Machine-learning estimates for possibly hypothetical materials (not simulated directly).

Calculations on melt-quenched amorphous Al38Sb22Se40 with ML-r2SCAN+rVV10 (remark: a learned potential made the glass) yield a bond length (mean) of 2.49 Å.
With ML-r2SCAN+rVV10, we obtain for melt-quenched amorphous Al0.51Ca0.4Si0.09OxNy (N/(N+O) = 0.5) (remark: a learned potential made the glass) a bond length (mean) of 2.12 Å.
With ML-r2SCAN+rVV10, we obtain for melt-quenched amorphous Ge15Sn80Te5 (remark: a learned potential made the glass) a bond length (mean) of 2.84 Å.
Calculations on melt-quenched amorphous Ti0.72Hf0.28O2 with ML-r2SCAN+rVV10 (remark: a learned potential made the glass) yield a bond length (mean) of 1.99 Å.
With ML-DFT-r2SCAN, we obtain for amorphous Fe68Co15Ba17 (remark: a learned potential made the glass) a bond length (mean) of 2.86 Å.
Calculations on melt-quenched amorphous Ge4Te96 with ML-r2SCAN+rVV10 (remark: a learned potential made the glass) yield a bond length (mean) of 2.83 Å.
With ML-r2SCAN+rVV10, we obtain for melt-quenched amorphous Ta0.42Si0.26B0.21Mg0.11OxNy (N/(N+O) = 0.2) (remark: a learned potential made the glass) a bond length (mean) of 1.84 Å.
Calculations on amorphous Si49Al48B3 oxynitride with 77% N with ML-r2SCAN+rVV10 (remark: a learned potential made the glass) yield a bond length (mean) of 1.79 Å.